Estimated by a model fitted to DFT

At the estimated r2SCAN+rVV10 level, face-centered cubic Au(100) on an orthorhombic Ag2SO4(001) substrate (remark: this method failed a lab check: work of separation) shows a work of separation W_sep of 1.1 J/m^2.

At the estimated r2SCAN+rVV10 level, the interface between Pt(111) and Nb2C(0001) (anti-CdI2 structure) (remark: this method has passed no lab check, and failed one on pairs that react) shows a work of separation W_sep of 5.98 J/m^2.

According to estimated r2SCAN+rVV10, orthorhombic ZrPtGe(001) on a hexagonal Zn(10-10) substrate has a work of separation W_sep of 2.44 J/m^2.

At the estimated r2SCAN+rVV10 level, P63/mmc Ta2AlC(0001) on Pnma Sr2Si(100) (remark: this method failed a lab check: work of separation) shows a work of separation W_sep of 1.39 J/m^2.

At the estimated r2SCAN+rVV10 level, hexagonal CdSe(10-10) on a rhombohedral Ge4As2Te7(0001) substrate shows a work of separation W_sep of 0.37 J/m^2.

At the estimated r2SCAN+rVV10 level, tetragonal TiSb2(112) on a cubic ZrIr3(111) substrate shows a work of separation W_sep of 3.43 J/m^2.

At the estimated r2SCAN+rVV10 level, Pbam Y4C5(010) on P63/mcm Ti5Si3(0001) shows a work of separation W_sep of 3.9 J/m^2.

At the estimated r2SCAN+rVV10 level, the interface between Al(111) and NbB(111) (CrB structure) (remark: this method has passed no lab check, and failed one on pairs that react) shows a work of separation W_sep of 3.26 J/m^2.

According to estimated r2SCAN+rVV10, B2 LiTl(100) on an orthorhombic Na2PtO2(001) substrate (remark: this method failed a lab check: work of separation) has a work of separation W_sep of 1 J/m^2.

According to estimated r2SCAN+rVV10, the interface between Nb(110) and Si-terminated Mo3Si(110) (A15 structure) (remark: this method has passed no lab check, and failed one on pairs that react) has a work of separation W_sep of 4.11 J/m^2.

According to estimated r2SCAN+rVV10, the interface between AgMg(110) and C-terminated Ti3AlC(001) (antiperovskite structure) (remark: this method has passed no lab check, and failed one on pairs that react) has a work of separation W_sep of 2.02 J/m^2.

At the estimated r2SCAN+rVV10 level, the interface between CuZn(110) and YPO4(100) (zircon structure) (remark: this method failed a lab check: a work of adhesion's change between two substrates) shows a work of separation W_sep of 0.63 J/m^2.

According to estimated r2SCAN+rVV10, cubic Co2MnGa(110) on a cubic ZnGa2O4(100) substrate (remark: this method failed a lab check: work of separation) has a work of separation W_sep of 2.33 J/m^2.

According to estimated r2SCAN+rVV10, cubic Ta3Al2C(100) on an orthorhombic GeAsSe(001) substrate (remark: this method failed a lab check: work of separation) has a work of separation W_sep of 1.77 J/m^2.

According to estimated r2SCAN+rVV10, I4/mcm Nb5Si3(101) on P63/mmc K3P(10-10) (remark: this method failed a lab check: work of separation) has a work of separation W_sep of 1.25 J/m^2.

According to estimated r2SCAN+rVV10, Pm-3m PrHg(110) on Cmcm CaTi2O4(001) has a work of separation W_sep of 1.65 J/m^2.

At the estimated r2SCAN+rVV10 level, cubic LaTe(100) on a cubic LaRh2(111) substrate shows a work of separation W_sep of 1.95 J/m^2.

According to estimated r2SCAN+rVV10, R3m GeTe(11-20) on Cmcm CaPtO3(110) has a work of separation W_sep of 1.72 J/m^2.

According to estimated r2SCAN+rVV10, tetragonal BaNb4O6(100) on a cubic FeNi3(110) substrate has a work of separation W_sep of 3.52 J/m^2.

At the estimated r2SCAN+rVV10 level, tetragonal TaTe4(100) on a rutile-type CoF2(100) substrate (remark: this method failed a lab check: work of separation) shows a work of separation W_sep of 0.28 J/m^2.

At the estimated r2SCAN+rVV10 level, hexagonal close-packed Os(10-11) on a hexagonal YCu5(10-10) substrate shows a work of separation W_sep of 4.25 J/m^2.

According to estimated r2SCAN+rVV10, Pm-3m TiRe(111) on R-3m AgScO2(01-12) (remark: this method failed a lab check: work of separation) has a work of separation W_sep of 2.39 J/m^2.

According to estimated r2SCAN+rVV10, Al(111) on V-ended SrVO3(001) (cubic perovskite structure) (remark: this method has passed no lab check, and failed one on pairs that react) has a work of separation W_sep of 1.5 J/m^2.

At the estimated r2SCAN+rVV10 level, trigonal Ti2O(01-11) on a hexagonal Co(10-11) substrate shows a work of separation W_sep of 4.16 J/m^2.

According to estimated r2SCAN+rVV10, CsCl-type ErMg(110) on a hexagonal Re(10-11) substrate has a work of separation W_sep of 3.75 J/m^2.

At the estimated r2SCAN+rVV10 level, CsCl-type VTc(110) on a cubic TiN(100) substrate shows a work of separation W_sep of 2.59 J/m^2.

According to estimated r2SCAN+rVV10, Pm-3m VTc(100) on P4/nmm InBi(001) has a work of separation W_sep of 2.74 J/m^2.

According to estimated r2SCAN+rVV10, cubic TbHg(100) on a monoclinic ZnV2O6(201) substrate (remark: this method failed a lab check: work of separation) has a work of separation W_sep of 3.49 J/m^2.

According to estimated r2SCAN+rVV10, cubic SrTiO3(110) on a cubic InSb(110) substrate has a work of separation W_sep of 0.55 J/m^2.

According to estimated r2SCAN+rVV10, Ba(110) on Ca-ended CaTiO3(010) (orthorhombic perovskite structure) (remark: this method failed a lab check: a work of adhesion's change between two substrates) has a work of separation W_sep of 0.53 J/m^2.

At the estimated r2SCAN+rVV10 level, cubic TiC(100) on a hexagonal NbN(10-12) substrate shows a work of separation W_sep of 3.93 J/m^2.

At the estimated r2SCAN+rVV10 level, B2 LiTl(110) on a cubic CsBr(110) substrate (remark: this method failed a lab check: work of separation) shows a work of separation W_sep of 0.4 J/m^2.